Estimated by a model fitted to DFT

{"compound": "monoclinic HfO2", "space_group": "P2_1/c, no. 14", "system": "sodium at an interstitial site paired with vanadium at an interstitial site", "method": "ML-predicted HSE06", "remark": "shallow levels aren't counted", "transition level above valence band (+1/0) [eV]": 4.54}
{"compound": "diamond cubic Si", "space_group": "Fd-3m", "system": "nearest-neighbor pair of interstitial K and Zn replacing a Si atom", "method": "estimated HSE06", "remark": "shallow levels aren't counted", "ε(+1/0) above the valence band maximum [eV]": 0.04}
{"compound": "3C-GaP", "system": "interstitial Cl in the first coordination shell of N substituting for P", "method": "ML-estimated HSE06", "remark": "shallow levels aren't counted", "ε(0/-1) referenced to the valence band edge [eV]": 1.25}
{"compound": "wurtzite GaN", "system": "1NN complex of Sn on the Ga sublattice with an extra Li atom between lattice sites", "method": "ML-estimated HSE06", "remark": "shallow levels aren't counted", "energy of the +2/0 transition above the valence band top [eV]": 3.04}
{"compound": "α-Al2O3", "space_group": "R-3c", "system": "Re on the Al site next to a Cu_i interstitial", "method": "ML-HSE06", "remark": "shallow levels aren't counted", "location of ε(-1/-2) above the valence band edge [eV]": 7.75}
{"compound": "α-quartz GeO2", "space_group": "P3121", "system": "missing oxygen atom beside a carbon atom occupying an oxygen site", "method": "surrogate HSE06", "remark": "shallow levels aren't counted", "(+2/+1) level measured from the valence band maximum [eV]": 2.02}
{"compound": "4H-SiC", "space_group": "P63mc", "system": "Cl on C's site next to Cl on Si's site", "method": "estimated HSE06", "remark": "shallow levels aren't counted", "thermodynamic charge transition level (+3/+2) from the valence band [eV]": 0.82}
{"compound": "monoclinic ZrO2", "space_group": "P21/c", "system": "Ba_Zr-Cu_i complex", "method": "ML-estimated HSE06", "remark": "shallow levels aren't counted", "ε(+3/+2) referenced to the valence band edge [eV]": 0.46}
{"compound": "β-Si3N4", "system": "Sb substituting for Si beside a C atom occupying a N site", "method": "ML-estimated HSE06", "remark": "shallow levels aren't counted", "+1/0 level, VBM-referenced [eV]": 0.96}
{"compound": "HfZrO4", "space_group": "Pc", "system": "substitutional Sb on the Zr site as a nearest neighbour of the Mn_Zr substitutional defect, an ordered alloy", "method": "ML-HSE06", "remark": "shallow levels aren't counted", "ε(+2/+1) − E_V [eV]": 0.97}
{"compound": "alpha-quartz SiO2", "system": "pair made of a nitrogen-on-oxygen substitution and a vanadium interstitial defect", "method": "surrogate hybrid DFT (HSE06)", "remark": "shallow levels aren't counted", "double acceptor level (-1/-2) above Ev [eV]": 7.74}
{"compound": "zinc-blende GaAs", "system": "Nb_Ga-Sc_Ga pair", "method": "surrogate HSE06", "remark": "shallow levels aren't counted", "(+2/+1) level measured from the valence band maximum [eV]": 0.4}
{"compound": "bulk hexagonal BN", "system": "Al on B's site next to Mo on B's site", "method": "surrogate HSE06", "remark": "shallow levels aren't counted", "ε(+2/+1) above the valence band maximum [eV]": 1.13}
{"compound": "zinc-blende ZnSe", "system": "Mg on Zn's site next to interstitial Cl", "method": "estimated HSE06", "remark": "shallow levels aren't counted", "position of the +1/0 level above the VBM [eV]": 0.66}
{"compound": "wurtzite AlN", "space_group": "P63mc", "system": "first-neighbour pair formed by substitutional P on the Al site and one C atom in place of a host Al atom", "method": "ML-HSE06", "remark": "shallow levels aren't counted", "transition level above valence band (+1/0) [eV]": 3.82}
{"compound": "diamond", "system": "Bi on the C site next to Si on the C site", "method": "ML-estimated HSE06", "remark": "shallow levels aren't counted", "position of the +1/0 level above the VBM [eV]": 3.25}
{"compound": "wurtzite ZnO", "system": "nearest-neighbor pair of a Co atom at an interstitial site and substitutional F on the O sublattice", "method": "surrogate HSE06", "remark": "shallow levels aren't counted", "location of ε(+3/+2) above the valence band edge [eV]": 0.73}